Crystal  Symmetry  Method  High-frequency relative permittivity
Nd3YO6  R-3  ML-HSE06  3.6